Output of a DFT surrogate (not first-principles results)

[ML-r²SCAN with HSE06's shift] glassy (ZrO2)0.964(Na2O)0.036 (remark: a learned potential made the glass; this method failed a lab check): predicted Tauc gap energy E_T = 5.10 eV
[ML-r²SCAN with HSE06's shift] glassy (Ta2O5)0.89(B2O3)0.11 (remark: a learned potential made the glass; this method failed a lab check): predicted Tauc gap energy E_T = 4.70 eV
[ML-r²SCAN with HSE06's shift] glassy As6Te60S34 (remark: a learned potential made the glass; this method failed a lab check): predicted Tauc gap energy E_T = 0.63 eV
[ML-r²SCAN with HSE06's shift] glassy (SiO2)0.837(ZrO2)0.143(B2O3)0.02 (remark: a learned potential made the glass; this method failed a lab check): predicted Tauc gap energy E_T = 6.15 eV
[ML-r²SCAN with HSE06's shift] glassy (TeO2)0.607(Y2O3)0.143(TiO2)0.202(Al2O3)0.048 (remark: a learned potential made the glass; this method failed a lab check): predicted Tauc gap energy E_T = 3.79 eV
[ML-r²SCAN with HSE06's shift] amorphous La82Cu18 oxide (remark: a learned potential made the glass; this method failed a lab check): predicted Tauc gap energy E_T = 4.15 eV
[ML-r²SCAN with HSE06's shift] glassy (CaO)0.85(SiO2)0.15 (remark: a learned potential made the glass; this method failed a lab check): predicted Tauc gap energy E_T = 4.81 eV
[ML-r²SCAN with HSE06's shift] glassy (Nb2O5)0.6(HfO2)0.24(GeO2)0.16 (remark: a learned potential made the glass; this method failed a lab check): predicted Tauc gap energy E_T = 4.24 eV
[ML-r²SCAN with HSE06's shift] amorphous Si83Ta17 oxynitride with 16% N (remark: a learned potential made the glass; this method failed a lab check): predicted Tauc gap energy E_T = 4.35 eV
[ML-r²SCAN with HSE06's shift] amorphous Ge23Te62Se15 (remark: a learned potential made the glass; this method failed a lab check): predicted Tauc gap energy E_T = 0.71 eV
[ML-r²SCAN with HSE06's shift] glassy (Al2O3)0.478(Lu2O3)0.159(Sc2O3)0.133(HfO2)0.23 (remark: a learned potential made the glass; this method failed a lab check): predicted Tauc gap energy E_T = 5.79 eV
[ML-r²SCAN with HSE06's shift] amorphous Hf63Mo37 oxynitride with 27% N (remark: a learned potential made the glass; this method failed a lab check): predicted Tauc gap energy E_T = 3.24 eV